Estimates only: a machine-learned model predicted what each named method would give, and no value below is a calculation or measurement. Some random noise has been added.

For a system consisting of Au (001) on Hf-terminated SrHfO3 (101) (orthorhombic perovskite type) with fluorine impurities at 3.0e14 cm⁻² trapped beneath the film (remark: this method failed a lab check: a work of adhesion's change between two substrates), the ML-estimated r²SCAN+rVV10 interfacial work of separation is 1.23 J m⁻².
For reference, the ML-estimated r2SCAN segregation energy (best interface site versus semiconductor bulk, negative values favour pile-up) for the titanium interstitial at the junction of Pt2Sn3 and Si (110) (remark: an idealized interface) is -1.42 eV.
We report the ML-estimated r2SCAN segregation energy (minimum dopant energy over interface sites minus its energy within the semiconductor) for cobalt at an interstitial site at the interface that SiGe (110) forms with Pd (fcc) (remark: an idealized interface) as -2.3 eV.
Next is copper at an interstitial site added to a single Ge4V defect in diamond cubic silicon, where ML-estimated HSE06 puts the neutral-interstitial binding energy at 3.2 eV.
In ML-estimated r2SCAN, the film-substrate work of separation (including relaxation, with the impurity remaining on the surface where it is more stable) associated with Cr (110) on Y2O3 (110) (bixbyite type) with 13.9 aluminum atoms per square nanometre where the two meet (remark: not checked against measurements) is 1.36 J m⁻².
For the association energy (neutral defects, positive = bound) of a lithium-for-silicon substitution next to an antimony-for-nitrogen substitution (LiSi–SbN) in beta-Si$_{3}$N$_{4}$, ML-estimated HSE06 yields about 5.01 eV.
For the binding energy Eb (neutral defects, positive means attraction) for Sn substituting for Ga adjacent to Zn substituting for Ga (SnGa–ZnGa) in GaP, the ML-estimated HSE06 value is 1.68 eV.
With ML-estimated r2SCAN, the relaxed work of adhesion for the interface between Sn (100) and NbN (001) (rock salt type) containing 12.4 nitrogen atoms per square nanometre (remark: not checked against measurements) is about 0.14 J m⁻².
Using ML-estimated HSE06, we find that the binding energy (positive if they attract) (between neutral defects) for the $\mathrm{Mg_{Zn}}$–$\mathrm{Nb_{Zn}}$ center in zinc-blende ZnTe is 0.5 eV.
With the ML-estimated HSE06 functional, the binding energy (positive if they attract) (between neutral defects) for a Pt-vacancy complex (V_Ge–Pt_Ge) in diamond-cubic germanium works out to 1.5 eV.
